Properties predicted by machine learning for known or invented materials (not first-principles results)

At the ML-r2SCAN level, the ZrAu2Al3(11-3) surface (No. 12) shows a meta-GGA (r2SCAN) adsorption energy for *O of -2.19 eV.

At the ML model of the study of adsorption in HSE06 (starting from r2SCAN's structures) level, the (110) surface of IrCuO (Fdd2) shows a hydrogen adsorption energy calculated with the HSE06 hybrid functional of -1.00 eV.

According to an ML model of the study of adsorption in HSE06+D4 (starting from r2SCAN+rVV10's structures), the Bi3NbTe4(100) surface (No. 215) has a HSE06+D4 adsorption energy of carbon of 4.48 eV.

At the ML-r2SCAN level, the Sr3NiIr2O9(10-10) surface (No. 194) shows an adsorption energy of CO calculated with the r²SCAN functional of -1.12 eV.

According to ML-r2SCAN, the Ba6IrPt2(010) surface (No. 58) has a meta-GGA (r2SCAN) adsorption energy for *H of -0.61 eV.

At the ML-BEEF-vdW, on RPBE's structures level, the (110) surface of Mg3Ti6GaN8 (P1) shows an E_ads(Cl) from BEEF-vdW of -1.93 eV.

According to ML-RPBE, the Ti3Te7(11-26) surface (No. 166) has an E_ad of C using RPBE of 3.79 eV.

At the ML model of the study of adsorption in HSE06 (starting from r2SCAN's structures) level, the chalcopyrite MgGeSb2(100) surface shows a sulfur adsorption energy calculated with the HSE06 hybrid functional of -0.83 eV.

According to ML-r2SCAN, the ScZr3O(111) surface (No. 221) has an adsorption energy of CO calculated with the r²SCAN functional of -3.40 eV.

According to ML-RPBE, the orthorhombic Cu3SnS4(100) surface has an E_ad of C using RPBE of 3.84 eV.

At the ML model of the study of adsorption in HSE06 (starting from r2SCAN's structures) level, the NbMnGaC(10-12) surface (No. 164) shows a sulfur adsorption energy calculated with the HSE06 hybrid functional of -2.21 eV.

At the ML-r2SCAN level, the (110) surface of Ta3Sn2C (P4132) shows a meta-GGA (r2SCAN) adsorption energy for *H of -1.12 eV.

At the ML model of the study of adsorption in HSE06+D4 (starting from r2SCAN's structures) level, the VNi4Pt(10-1) surface (No. 11) shows a HSE06+D4 adsorption energy of nitrogen of -1.23 eV.

At the ML-r2SCAN level, the Sc2OsZn(110) surface (No. 225) shows a meta-GGA (r2SCAN) adsorption energy for *F of -2.58 eV.

According to ML-RPBE, the SrPdAu(0001) surface (No. 148) has an E_ad of S using RPBE of -1.70 eV.

At the ML model of the study of adsorption in HSE06 (starting from r2SCAN's structures) level, the (211) surface of Ni30OsB9 (I4/m) shows a hydrogen adsorption energy calculated with the HSE06 hybrid functional of -0.89 eV.